Machine-learning estimates, not calculations

ZnO in P63mc, N migration by the interstitial mechanism, wurtzite, charge +3; ML-HSE06; migration barrier 1.32 eV
zinc selenide in F-43m, interstitial cobalt (Co_i) diffusion, zinc-blende, q=+1; surrogate r2SCAN; migration barrier 0.44 eV
silicon carbide in P63mc, interstitial magnesium (Mg_i) diffusion, 4H, q=0; ML-predicted r2SCAN; migration barrier 1.99 eV
alumina in C2/m, interstitial arsenic (As_i) diffusion, θ-phase, q=+1; ML-estimated r2SCAN; migration barrier 0.41 eV
zinc telluride in F-43m, interstitial manganese (Mn_i) diffusion, zinc-blende, q=+2; ML-HSE06; migration barrier 0.66 eV
germanium dioxide in P42/mnm, migration of the S_O–V_O pair, rutile, q=0; estimated r2SCAN; migration barrier 3.63 eV
SrTiO3 in I4/mcm, I migration by the vacancy mechanism, tetragonal, on O's site, paired with a vacancy of O, charge +3; ML-estimated r2SCAN; migration barrier 1.28 eV
calcium fluoride in Fm-3m, interstitial antimony (Sb_i) diffusion, fluorite-type, q=+5; ML-predicted r2SCAN; migration barrier 2.95 eV
cadmium telluride in F-43m, interstitial fluorine (F_i) diffusion, zinc-blende, q=-1; ML-predicted r2SCAN; migration barrier 0.92 eV
zirconia in P42/nmc, interstitial manganese (Mn_i) diffusion, tetragonal, q=+1; estimated HSE06; migration barrier 1.85 eV